# Predictions of a model fitted to DFT

crystal, symmetry, theory, result
Ba2MgWO6, Fm-3m, ML-r²SCAN+U, electronic permittivity 4.2
Ta6As2OsO18, Pca21, ML-HSE06, electronic permittivity 5.3
Rb2HgSnTeSeS2, Cm, ML-r²SCANh, electronic permittivity 4.9
CsTlCaSi4O10, P-1, ML-r2SCAN, electronic permittivity 2.7
Sc3Al2V10In5O40, P-1, ML-HSE06, electronic permittivity 3.8
Ba3Ca3Hf2Th2Se14, Cmmm, ML-r²SCAN+rVV10 and HSE06, electronic permittivity 6.2
YbInO3, Pnma, ML-HSE06, electronic permittivity 4.0
Eu3InO6, R-3, "ML-HSE06, on the structure from r²SCAN", electronic permittivity 3.9
K3Sr3AlP4, P21, ML-HSE06, electronic permittivity 5.6
Na2SnGeI3Br3, P21/m, ML-r2SCAN, electronic permittivity 4.5
Sr3Fe2S5Br2, P-421m, ML-HSE06, electronic permittivity 5.1
Mg3ZnSb2O9, P63/mmc, ML-HSE06, electronic permittivity 3.3
Cu(OCN)2, I4/mcm, ML-r²SCAN+rVV10 and HSE06, electronic permittivity 3.2
Cs3KH8N4, C2/c, ML-r2SCAN, electronic permittivity 2.7
K4Li2Sr3Zn3H18, P-3m1, ML-r2SCAN, electronic permittivity by r2SCAN 3.3
MgAg4Sn2HgTe2S6, Cm, ML-r2SCAN, electronic permittivity 8